ML estimates for materials that may not exist (not calculations).

ML-DFT (r2SCAN) run on Pt₁₂Zn₆W [Im3̄, no. 204] finished: localised surface plasmon Q factor (−ε1/ε2) for 633 nm light = 0.16
ML-DFT (r2SCAN) run on SrMn₃ [R3̄m, no. 166] finished: localised surface plasmon Q factor (−ε1/ε2) for 633 nm light = 0.17
ML-DFT (r2SCAN) run on CrCu₆B₃Rh₃N₁₂ [P2₁/m, no. 11] finished: localised surface plasmon Q factor (−ε1/ε2) for 633 nm light = 0.05
ML-DFT (r2SCAN) run on SrPt₃Sb [P4mm, no. 99] finished: localised surface plasmon Q factor (−ε1/ε2) for 633 nm light = 0.25